InP0.875As0.125/In0.625Al0.375As0.5Sb0.5 heterostructure (substrate: InP(001)) by ML-HSE06+SOC (remark: this method failed a lab check) => electron barrier from the first layer into the second 0.4 eV
GaP0.625As0.375/GaSb0.5P0.5 heterostructure (substrate: GaAs(001)) by ML-HSE06+SOC (remark: this method failed a lab check) => electron barrier from the first layer into the second 0.1 eV
In0.75Ga0.25As0.75Sb0.25/In0.3125Al0.6875As0.5Sb0.5 heterostructure (substrate: GaSb(001)) by ML-HSE06+SOC (remark: this method failed a lab check) => electron barrier from the first layer into the second 1.0 eV
In0.375Al0.5625Ga0.0625N/In0.1875Al0.5625Ga0.25N heterostructure (substrate: Al0.1875Ga0.8125N(0001)) by ML-HSE06+SOC (remark: this method failed a lab check) => electron barrier from the first layer into the second 0.6 eV
In0.75Al0.25As/Al0.1875Ga0.8125As on InP(001) by ML-HSE06+SOC (remark: this method failed a lab check) => electron barrier from the first layer into the second 0.2 eV
In0.375Al0.625Sb/InAs on InP(001) by ML-HSE06+SOC (remark: this method failed a lab check) => electron barrier from the first layer into the second -1.0 eV
Ga0.75Al0.25P/InP heterostructure (substrate: InP(110)) by ML-HSE06+SOC (remark: this method failed a lab check) => electron barrier from the first layer into the second 0.0 eV
Ga0.1875In0.8125As/InP0.125As0.875 heterostructure (substrate: InP(001)) by ML-HSE06+SOC (remark: this method failed a lab check) => electron barrier from the first layer into the second 0.0 eV
Al0.125Ga0.875As0.9375P0.0625/Ga0.3125In0.6875P heterostructure (substrate: GaAs(001)) by ML-HSE06+SOC (remark: this method failed a lab check) => electron barrier from the first layer into the second -0.1 eV
Zn0.0625Cd0.3125Mg0.625S/ZnSe0.6875S0.3125 heterostructure (substrate: InP(110)) by ML-HSE06+SOC (remark: this method failed a lab check) => electron barrier from the first layer into the second -0.3 eV
Al0.0625Ga0.9375Sb/In0.8125Al0.125Ga0.0625As0.75Sb0.25 on AlAs0.8125P0.1875(001) by ML-HSE06+SOC (remark: this method failed a lab check) => electron barrier from the first layer into the second -0.5 eV
In0.6875Ga0.3125As0.5Sb0.5/In0.8125Ga0.1875As on InAs(001) by ML-HSE06+SOC (remark: this method failed a lab check) => electron barrier from the first layer into the second -0.3 eV